Predictions of a model fitted to DFT for real and hypothetical materials (not first-principles results):

We ran ML-r2SCAN meta-GGA on Ga2Li2Te3O (space group C2) and found that its ε∞ (r2SCAN) is 6.40.

When the (111) surface of Ti3MoN6 (space group Ia-3) is calculated with ML-r2SCAN meta-GGA, the VBM depth below vacuum is 5.69 eV.

We ran an ML model of a learned potential on a-Ge–Si–Te (14 at.% Ge, 8 at.% Si and 78 at.% Te) and found that its specific mass is 5.15 g cm⁻³.

When ThCu2P2 (0001) grown on InSe (0001) [P-6m2] is calculated with ML-r²SCAN+rVV10 with HSE06 band edges, the VBM of ThCu2P2 relative to InSe is 1.12 eV.

When 2L-CuB3OH4I is calculated with ML-r²SCAN+rVV10 (remark: this method failed a lab check), the interlayer separation energy is 0.203 J m⁻².

We ran ML-r²SCAN+rVV10 on B-ended W2B (001) with a Pb (111) overlayer (remark: this method failed a lab check) and found that its work of separation (WoS) is 1.47 J m⁻².

When ZnPd2Tb2 (space group Fdd2) is calculated with ML-r2SCAN meta-GGA, the ωp is 2.66 eV.

When AlLi3Sr2P5 (space group P6_3) is calculated with ML-r²SCAN+rVV10, the conduction-band effective mass is 0.62 m_e.

We ran ML-HSE06 hybrid DFT on BaBe11Zn11PbS24 (space group I4/mmm) and found that its estimated energy band gap is 2.64 eV.

We ran ML-r²SCAN+rVV10 on a TmAu (111)/La2O2S (0001) stack (remark: this method failed a lab check) and found that its work of interfacial separation is 1.52 J m⁻².

When Ga2RuNi (space group P4/mmm) is calculated with ML-r2SCAN meta-GGA, the bulk modulus is 205 GPa.

We ran ML-r²SCAN+U on WCrF7 (space group C222_1) and found that its effective mass (holes) is 10.4 m_e.

When Pt(001) on SnO2(100) (rutile structure) is calculated with ML-r²SCAN+rVV10 with HSE06 band edges, the φBn is 0.15 eV.

When Ga2Te5 (space group I4/m) is calculated with ML-r2SCAN meta-GGA, the isotope-pure κph at room temperature, averaged over directions (BTE, r2SCAN) is 3.05 W/m·K.

We ran ML-r²SCAN with HSE06 band edges on a native Te interstitial in B3 MgTe (at the allowed chemical potentials that minimize its formation energy) (remark: further charges may be stable) and found that its energy of defect formation with the Fermi level at the gap centre is 1.73 eV.

We ran ML-r2SCAN meta-GGA on Ru3SmBa4O12 (space group Cm) and found that its bulk modulus is 115 GPa.